Task: estimate the ML-r2SCAN+rVV10 result for wurtz-stannite Cu2CdSiSe4 (010) with a cation-ordered rock-salt Li3NbO4 (110) overlayer (remark: this method failed a lab check).
Answer: work of separation (WoS) 0.4 J/m²

Q: What does ML-r2SCAN+rVV10 give for monoclinic AlWO4 (20-1) with a trigonal BaZnO2 (10-10) overlayer (remark: this method failed a lab check)?
A: The work of separation (WoS) is 1.4 J/m².